Machine-learning estimates, not calculations

monoclinic ZrO2, Ti replacing a Zr atom paired with interstitial Ni
functional: surrogate HSE06
remark: shallow levels aren't counted
transition level above valence band (-1/-2): 4.98 eV

monoclinic Ga2O3, Ta_Ga-K_i pair
functional: surrogate HSE06
binding energy of the +1 complex: 0.12 eV

4H-SiC (P63mc), In_C substitutional defect next to Ga occupying one Si site
functional: ML-HSE06
remark: shallow levels aren't counted
thermodynamic charge transition level (-1/-2) from the valence band: 2.5 eV

zinc-blende ZnS (F-43m), complex of Ga occupying one Zn site and the Ag_Zn substitutional defect at nearest-neighbour separation
functional: ML-HSE06
remark: shallow levels aren't counted
thermodynamic charge transition level (+1/0) from the valence band: 0.25 eV

HfSiO4 (I41/amd), S on O moving with a neighbouring V_O carrying total charge +1, zircon-type
functional: ML-estimated r2SCAN
diffusion barrier: 3.33 eV

hexagonal La2O3 (P-3m1), one H atom in an interstitial position paired with the Fe interstitial at nearest-neighbour distance
functional: surrogate HSE06
fixed-charge binding energy for Fe_i(0) + H_i(+1) → Fe_i–H_i(+1): 0.5 eV

YF3, Pd_int(+2), orthorhombic
functional: ML-HSE06
migration barrier: 1.81 eV

c-Si, manganese interstitial beside a silver atom occupying a silicon site
functional: estimated HSE06
binding energy (positive if they attract) (Ag_Si(0) + Mn_i(+1) → Ag_Si–Mn_i(+1)): 1.4 eV

wurtzite ZnO, Co_i defect with N on the O sublattice as its nearest neighbour
functional: estimated HSE06
binding energy (positive if they attract) (N_O(0) + Co_i(+2) → N_O–Co_i(+2)): 1.35 eV

Hf0.5Zr0.5O2 in hafnia's polar orthorhombic form, with Hf and Zr in alternate (001) planes, 1NN complex of substitutional B on the Zr site with Si at a site normally held by O
functional: ML-estimated HSE06
binding energy (positive if they attract) (B_Zr(-1) + Si_O(0) → B_Zr–Si_O(-1)): 2.35 eV

α-quartz SiO2, +2 state of C_O + V_O complex
functional: ML-estimated r2SCAN
activation energy for migration: 3.68 eV

bixbyite In2O3, complex of an extra Li atom between lattice sites and a single Cu interstitial at nearest-neighbour separation
functional: ML-predicted HSE06
binding energy (positive if they attract) (Cu_i(+1) + Li_i(+1) → Cu_i–Li_i(+2)): -0.1 eV

polar orthorhombic HfO2, 1NN complex of the Co interstitial with As on the Hf sublattice
functional: ML-predicted HSE06
remark: shallow levels aren't counted
energy of the -1/-2 transition above the valence band top: 4.65 eV

cubic Y2O3 (Ia-3), interstitial Cu beside Te on the O site
functional: estimated HSE06
binding energy (positive if they attract) (Te_O(+1) + Cu_i(+2) → Te_O–Cu_i(+3)): 0.07 eV

α-Al2O3, Ca_Al-Cl_i complex
functional: ML-estimated HSE06
pair binding energy (Ca_Al(-1) + Cl_i(0) → Ca_Al–Cl_i(-1)): 0.61 eV

zinc-blende CdTe, W in interstitial configuration [+1]
functional: estimated HSE06
migration energy: 0.91 eV